Values estimated by a neural network (not calculations):

Formula & Space group & Case & Functional & Remark & Result \\
\hline
NbO$_7$Pr$_3$ & No. 14 & - & ML-r²SCAN & 4f levels left out & estimated band gap 3.55 eV \\
Si0.78125Ge0.21875/Si0.875Ge0.125 on Si(001) & - & - & ML-HSE06+SOC & this method failed a lab check & CBO (Si$_{0.875}$Ge$_{0.125}$ − Si$_{0.78125}$Ge$_{0.21875}$) -0.03 eV \\
B$_2$Eu$_2$GeO$_8$ (1 3 1) surface & No. 60 & from the bulk band edges & ML-r²SCAN & - & ionisation energy 6.75 eV \\
FMgSbSr & No. 129 & Pr$_{\mathrm{Mg}}$ center, in the growth that favours it most & ML-r2SCAN with HSE06 band edges & further charges may be stable & formation energy (E$_F$ = E$_g$/2) 1.59 eV \\